- Ca9Sc3Sn12Pd8 [R3m, no. 160]: ML-DFT (r2SCAN) bandwidth of hyperbolic dispersion 0.000 eV
- Nb3InGaAu7 [P4mm, no. 99]: ML-DFT (r2SCAN) bandwidth of hyperbolic dispersion 0.000 eV